Estimates for ideal, clean interfaces

| formula | theory | remark | work of separation [J/m²] |
|---|---|---|---|
| Li(100)/In2Si2O7(110) interface | ML-r²SCAN+rVV10 | this method failed a lab check: work of separation | 2.36 |
| Y2C(10-14)/NdPt2(110) interface | ML-r²SCAN+rVV10 | - | 2.94 |
| TaNi2(110)/Y3Ge4(001) interface | ML-r²SCAN+rVV10 | - | 2.9 |
| Tl(0001)/HgCdO2(11-1) interface | ML-r²SCAN+rVV10 | this method failed a lab check: work of separation | 0.81 |
| HfSe3(001)/MgH2(100) interface | ML-r²SCAN+rVV10 | - | 0.18 |
| Ti5Se4(110)/Si(100) interface | ML-r²SCAN+rVV10 | this method failed a lab check: work of separation | 1.21 |
| P63/mmc MoS2(0001) on Pmc21 AlInN2(110) [wurtzite (10-10)] | ML-r²SCAN+rVV10 | - | 0.64 |
| V3B4(112)/AuSn(10-11) interface | ML-r²SCAN+rVV10 | - | 2.29 |
| Sn(101)/BaMgF4(010) interface | ML-r²SCAN+rVV10 | this method failed a lab check: work of separation | 0.27 |
| Nb3B4(001)/NiS(10-11) interface | ML-r²SCAN+rVV10 | - | 3.47 |
| P63/mmc Cr2AlC(0001) on Pnna SnWO4(010) | ML-r²SCAN+rVV10 | this method failed a lab check: work of separation | 1.31 |
| Pd(001)/ZrN(001) stack | ML-r²SCAN+rVV10 | this method has passed no lab check, and failed one on pairs that react | 3.55 |
| HoRh(100)/ZnF2(100) interface | ML-r²SCAN+rVV10 | this method failed a lab check: work of separation | 2.29 |
| BaF2(110)/Na2PtO2(001) interface | ML-r²SCAN+rVV10 | - | 1.18 |
| I4/mmm In(110) on P6222 NbGe2(10-10) | ML-r²SCAN+rVV10 | - | 1.88 |
| P4/mmm NbRu(101) on P63/m Sr3GaN3(10-11) | ML-r²SCAN+rVV10 | this method failed a lab check: work of separation | 1.64 |